Estimated by a model fitted to DFT

| compound | system | theory | binding energy (positive if they attract) (Be_Hf(0) + F_i(0) → Be_Hf–F_i(0)) [eV] |
|---|---|---|---|
| polar orthorhombic HfO2 | interstitial F atom with Be substituting for Hf as its nearest neighbour | ML-HSE06 | 1.84 |